Estimated by a model fitted to DFT

Q: What does ML-predicted r²SCAN+rVV10 give for In2Ge2O7(010)/CaIn2P2(0001)?
A: The separation work is 1.7 J m-2.

Task: estimate the ML-predicted r²SCAN+rVV10 result for Ni(111)/CaWO4(112) (remark: this method failed a lab check: a work of adhesion's change between two substrates).
Answer: ideal work of separation (W_sep) 0.9 J m-2

Q: What does ML-predicted r²SCAN+rVV10 give for HfSiS(001)/AgGaSe2(101) (remark: this method failed a lab check: work of separation)?
A: The separation work is 0.3 J m-2.

Task: estimate the ML-predicted r²SCAN+rVV10 result for Sc(0001)/MoSi-terminated Mo3Si(001) (remark: this method has passed no lab check, and failed one on pairs that react).
Answer: ideal work of separation (W_sep) 3.6 J m-2

Q: What does ML-predicted r²SCAN+rVV10 give for Fd-3m LaRh2(110) on I4/m Hf5Te4(110)?
A: The separation work is 2.5 J m-2.

Task: estimate the ML-predicted r²SCAN+rVV10 result for TmAu(111)/CoSi(110).
Answer: separation work 3.1 J m-2

Q: What does ML-predicted r²SCAN+rVV10 give for Cd(0001) on Mo5Si3(101) (W5Si3 structure) (remark: this method has passed no lab check, and failed one on pairs that react)?
A: The ideal work of separation (W_sep) is 2.2 J m-2.

Q: What does ML-predicted r²SCAN+rVV10 give for SmRh(100)/YB6(110)?
A: The separation work is 4.1 J m-2.